Predictions of a model fitted to DFT for real and hypothetical materials (not simulated directly)

With ML-r2SCAN, we obtain for triclinic Sr3Si2B6O16 in P-1, #2 a refractive index of 1.67.
With ML-HSE06, we obtain for Nd7GeCoO8 in F-43m a refractive index of 2.72.
Calculations on monoclinic TiAgF5 in C2/c, #15 with ML-HSE06 yield a refractive index of 1.596.
With ML-HSE06, we obtain for monoclinic Ca2MgB2O12H12 in C2/m, #12 a refractive index of 1.574.
Calculations on Nd3WO6(AlO3) in P63 with ML-r2SCAN yield a refractive index of 2.06.
Calculations on orthorhombic Ca2TaO4Br in Pna21, #33 with ML-r2SCAN yield a refractive index of 1.89.
Calculations on trigonal V2PdBaO8 in P-3, #147 with ML-HSE06, on the structure from r2SCAN, of the electrons alone, at long wavelengths yield a refractive index of 2.15.
Calculations on hexagonal La3WO9B in P63, #173 with ML-HSE06 yield a refractive index of 1.98.